Estimates for ideal, clean interfaces

Q: What does estimated r2SCAN+rVV10 give for cubic aluminum antimonide (100) deposited on cubic iron monosilicide (100)?
A: The ideal work of separation is 2.23 J/m².

Q: What does estimated r2SCAN+rVV10 give for orthorhombic molybdenum digermanide (100) deposited on monoclinic Pt₅Se₄(001)?
A: The ideal work of separation is 1.42 J/m².

Task: estimate the estimated r2SCAN+rVV10 result for tetragonal Nb₄O₅(100) deposited on cubic calcium fluoride (110) (remark: this method failed a lab check: work of separation).
Answer: ideal work of separation 1.27 J/m²

Task: estimate the estimated r2SCAN+rVV10 result for hexagonal LaCu₂(101̄0) deposited on tetragonal InGaAs₂(100) [zincblende (110)] (remark: this method failed a lab check: work of separation).
Answer: ideal work of separation 2.02 J/m²

Q: What does estimated r2SCAN+rVV10 give for I4/mcm AgAuF4(100) on Pm-3m KMgH3(100)?
A: The ideal work of separation is 0.93 J/m².

Q: What does estimated r2SCAN+rVV10 give for tetragonal dimolybdenum nitride (101) deposited on cubic silver(110)?
A: The ideal work of separation is 2.8 J/m².

Q: What does estimated r2SCAN+rVV10 give for monoclinic Pt₅Se₄(001) deposited on cubic neodymium monotelluride (100)?
A: The ideal work of separation is 1.58 J/m².

Task: estimate the estimated r2SCAN+rVV10 result for orthorhombic nickel germanide (001) deposited on hexagonal ruthenium(0001).
Answer: ideal work of separation 3.4 J/m²